- ZnTiSi (I4/mmm): ML-DFT-r2SCAN hydrostatic bulk modulus 128 GPa